Approximate values: calculated results with some random noise added.

Approximate HSE06 E_CBM - E(2-/0) for the F_O–v_La pair in hexagonal lanthanum oxide (P-3m1, #164) (remark: the host may rearrange around F_O–v_La(0); F_O–v_La can rearrange into a lower defect): 3.87 eV.
The approximate HSE06 prediction for the E_CBM - E(3-/2-) of the Be_Ga–v_In pair in CuAu-I ordered In0.5Ga0.5As (P-4m2, #115, compositionally ordered alloy) (remark: Be_Ga–v_In(-3) can rearrange into a lower defect; Be_Ga–v_In can rearrange into a lower defect; at or just beyond a band edge in HSE06) is about -0.20 eV.
Approximate HSE06 | the In_Sn–Sb_Sn pair in rutile tin dioxide | E_CBM - E(0/+) | 2.44 eV
Q: What is the approximate HSE06 E_CBM - E(3-/-) for Si on Hf's site next to interstitial N in monoclinic HfO2 (P21/c) (remark: the host may rearrange around Si_Hf–N_i(-3))? A: about 1.76 eV.
Our approximate HSE06 estimate of the E_CBM - E(-/0) for v_Mg in B1 magnesium oxide is 5.81 eV.
Next is Mg on Sc's site next to interstitial H in cubic Sc2O3 (Ia-3), where approximate HSE06 puts the E_CBM - E(2-/0) at about 1.6 eV.
With approximate HSE06, the E_CBM - E(0/+) for the Al_Hf–Y_Hf pair in hafnium oxide (Pca21, #29) (remark: the host may rearrange around Al_Hf–Y_Hf(+1)) is about 5.3 eV.
In the approximate HSE06 description of the Zn_Cu–H_i pair in cuprous oxide (Pn-3m, #224), the E_CBM - E(0/+) is 1.58 eV.
System: the F_O–Sc_Hf pair in monoclinic hafnium oxide (P21/c, #14) (remark: at or just beyond a band edge in HSE06); functional: approximate HSE06; E_CBM - E(2-/-): -0.52 eV.
Approximate HSE06 E_CBM - E(-/0) for the B_Al–Hf_Al pair in 2H-aluminum nitride: about 0.34 eV.
At the approximate HSE06 level, the E_CBM - E(0/+) for the Ca_Ga–Cd_Ga pair in wurtzite gallium nitride (P63mc, #186) is 3.05 eV.
With approximate HSE06, the E_CBM - E(2-/0) for the Mg_Al–H_i pair in rhombohedral perovskite lanthanum aluminate is about 1.23 eV.
Within the approximate HSE06 approximation, the E_CBM - E(-/0) for Cu on Zn's site next to N on O's site in wurtzite ZnO (P63mc) takes the value about 0.77 eV.
The approximate HSE06 number for the E_CBM - E(2-/-) of the Ga_Si–In_Si pair in diamond cubic silicon (Fd-3m, #227) is about -0.4 eV.
The approximate HSE06 data give the E_CBM - E(-/0) for the Sc_Si–O_i pair in 4H-silicon carbide (P63mc, #186) as 2.2 eV.
The E_CBM - E(-/+) obtained with approximate HSE06 for N on P's site next to S on P's site in zinc-blende GaP (F-43m) (remark: the host may rearrange around N_P–S_P(-1)) is about 0.20 eV.
